Task: estimate the ML-r2SCAN+rVV10 result for a SrZrO3 (100) (Pm-3m)/AgScO2 (11-20) (P6_3/mmc) stack (remark: this method failed a lab check).
Answer: W_sep 1.73 J/m²

Q: What does ML-r2SCAN+rVV10 give for Pm-3m CoGa(110) on Fm-3m NaCl(110), fit 2 (remark: this method failed a lab check)?
A: The W_sep is 0.43 J/m².